glassy 67.5PbO-32.5Bi₂O₃ (mol%)
functional: ML-r²SCAN+rVV10
remark: a learned potential made the glass
Young's modulus E: 31 GPa

CsYUThTe₂ (P4mm, #99), (001) slab
functional: ML-r2SCAN
surface energy σ: 0.2 J m-2

C16H8F4N2 (C2/c)
functional: ML-HSE06
high-frequency dielectric constant: 2.9

Ba₆GaGe₂ (Immm, #71), (012) slab
functional: ML-r2SCAN
E_vac − E_F: 2.3 eV

La₂O₃(0001) (P-3m1) covered by Ta₂N(10-10) (P-31m), fit 2
functional: ML-r²SCAN+rVV10
remark: this method failed a lab check
interfacial work of separation: 2.2 J m-2

SiC₂N₄(100) (Pn-3m)/CaGeN₂(001) (I-42d) interface, fit 2
functional: ML-r²SCAN+rVV10 with HSE06 band edges
barrier height for holes going from SiC₂N₄ to CaGeN₂: -1.1 eV

glassy Sb₁₉Te₄₉Se₂₆S₆
functional: ML-r²SCAN+D3
remark: a learned potential made the glass
formation energy: 0.0 eV/atom

Fr₄Mg₂Br₉Cl₃ (Fm-3m, #225)
functional: ML-r²SCAN+rVV10
effective mass (holes): 2.2 mₑ

Ca2NdTaN4 (P2/m)
functional: ML-r2SCAN
m_e*: 0.3 mₑ

Ca₂FeAu₇P₃ (I-4m2, #119)
functional: ML-r2SCAN
elastic shear modulus: 27 GPa

interface of InGaAs (In fraction 0.875) with In₀.₄₃₇₅Al₀.₃₇₅Ga₀.₁₈₇₅Sb on a (001) In₀.₁₂₅Al₀.₈₇₅P substrate
functional: ML-HSE06 + spin-orbit coupling
remark: this method failed a lab check
barrier height for electrons going from In₀.₈₇₅Ga₀.₁₂₅As to In₀.₄₃₇₅Al₀.₃₇₅Ga₀.₁₈₇₅Sb: 0.4 eV

Fe₄Pd₁₅Cu (P4/mmm, #123), (110) slab
functional: ML-BEEF-vdW, on RPBE's structures
BEEF-vdW sulfur adsorption energy E_ads: -1.7 eV

BaAg₂(011) (Imma)/HgF₂(111) (Fm-3m)
functional: ML-r²SCAN+rVV10 with HSE06 band edges
remark: this method failed a lab check
electron barrier height: -0.2 eV

glassy La₀.₆₁Al₀.₃₃Ti₀.₀₆O₀.₉₄₉N₀.₃₈₈
functional: ML-r2SCAN
remark: a learned potential made the glass
predicted band gap including tail states: 2.7 eV

glassy Fe₅₅P₁₂Se₃₃
functional: ML-r2SCAN
remark: a learned potential made the glass
formation energy: -0.2 eV/atom

LiV(PS₄)F (P-1, #2)
functional: ML-r²SCAN+U and HSE06
static dielectric constant κ: 9